According to ML-r2SCAN+U and HSE06, MgMnGa2O6 [R3] has an optical refractive index of 2.13.
According to ML-r2SCAN, HgGeS [P2₁3, No. 198] has an optical refractive index of 3.61.
According to ML-B3LYP, of the electrons alone, at long wavelengths, Cs3RbSnO4 [P21/c] has an optical refractive index of 1.71.
According to ML-HSE06, CuBe₄Se₅ [P3m1, No. 156] has an optical refractive index of 2.68.
At the ML-HSE06 level, CaCdTe₂ [R3̄m, No. 166] shows an optical refractive index of 2.83.
According to ML-r2SCANh, of the electrons alone, at long wavelengths, TlHf6O2(CN2)3F15 [Cm] has an optical refractive index of 1.67.
At the ML-HSE06 level, MgBeSi₂N₄ [Pmn2₁, No. 31] shows an optical refractive index of 2.03.
According to ML-HSE06, BeMoO4 [P3121] has an optical refractive index of 1.69.
At the ML-r2SCANh, of the electrons alone, at long wavelengths level, NaMg5Ta3V4O23 [P-3m1] shows an optical refractive index of 1.87.
According to ML-HSE06, KLiZn₂S₂O [P1̄, No. 2] has an optical refractive index of 1.97.
According to ML-HSE06, BaInGaSe₄ [P4/nbm, No. 125] has an optical refractive index of 2.35.
At the ML-r2SCAN level, double perovskite Nd₂MgTiO₆ shows an optical refractive index of 2.16.
At the ML-HSE06 level, Al2SiO5 [I41/amd] shows an optical refractive index of 1.666.
According to ML-r2SCAN, of the electrons alone, at long wavelengths, CeZr₄C₂O₁₄ [P6₃mc, No. 186] has an optical refractive index of 2.09.
According to ML-HSE06, Cs₃KTl₄Cd₄Se₈ [Cm, No. 8] has an optical refractive index of 2.44.
At the ML-r2SCAN+U and HSE06 level, Sr₃La₃NbSi₂O₁₄ [P321, No. 150] shows an optical refractive index of 1.85.
According to ML-HSE06, KRhTe₂ [R3̄m, No. 166] has an optical refractive index of 3.37.
According to ML-r2SCAN, Y₇ScV₈O₃₂ [I4̄, No. 82] has an optical refractive index of 2.14.
According to ML-HSE06, of the electrons alone, at long wavelengths, Sr₂As₂O₇ [C2/m, No. 12] has an optical refractive index of 1.628.
At the ML-HSE06, on the structure from r2SCAN+U, of the electrons alone, at long wavelengths level, SrLaLiMoO₆ [Pc, No. 7] shows an optical refractive index of 2.06.
At the ML-r2SCAN and r2SCAN+rVV10 level, Sr₃PbSe₃S [Pm3̄m, No. 221] shows an optical refractive index of 2.72.
At the ML-r2SCAN level, perovskite LaLuO₃ shows an optical refractive index of 2.09.
At the ML-r2SCAN level, MgB₁₂N₂ [Imma, No. 74] shows an optical refractive index of 2.62.
At the ML-r2SCAN and PBEsol+U level, Ag₂NiSnS₄ [I4̄2m, No. 121] shows an optical refractive index of 3.34.